monoclinic BaIr2Sb2 in C2/m, No. 12 was studied in ML-r²SCAN, where its ħω_p (intraband, unscreened) equals 3.3 eV. Within ML-r²SCAN, trigonal BaO6SbSrY in P3m1, No. 156 is found to have a dE_g/dP of 76 meV/GPa. orthorhombic BeCd2Co3MnTe7 in Pmn2_1, No. 31 was studied in ML-r2SCAN+rVV10, where its lowest energy among non-FM spin configurations, referenced to FM equals -109 meV per magnetic atom. Within ML-r²SCAN, cubic AlPtSn in F-43m, No. 216 is found to have a spectral position of the reflectivity minimum of 548 nm. C24H18CuIr2O8 in P-1 was studied in ML-r2SCAN+rVV10, where its transverse acoustic velocity equals 1.6 km/s. Within ML-r²SCAN, CaBe2Ge2-type GdIr2Si2 is found to have an imaginary part of the interband dielectric function at 1.25 eV of 27. GdLa13 in Fm-3c was studied in ML-r²SCAN, where its B/G ratio equals 1.6. Within ML-r2SCAN+U, KMn3AlO8 in Cm is found to have an elastic modulus (E) of 172 GPa. Within ML-r2SCAN+rVV10 and r2SCAN, monoclinic Ge4Mn5O18 in C2/m, No. 12 is found to have an electron polaron binding energy of 141 meV. monoclinic IrNi4Ti in C2/m, No. 12 was studied in ML-r²SCAN, where its density of states at the Fermi level equals 0.8 per eV per atom. Rh(111) on TaB(111) (CrB structure) was studied in ML-r2SCAN+rVV10, where its separation between the metal and substrate slabs equals 1.8 Å. orthorhombic Br2I2PtTl2 in Pmm2, No. 25 was studied in ML-r2SCAN+rVV10 shifted to the HSE06 gap, where its Δn at 589 nm equals 0.3.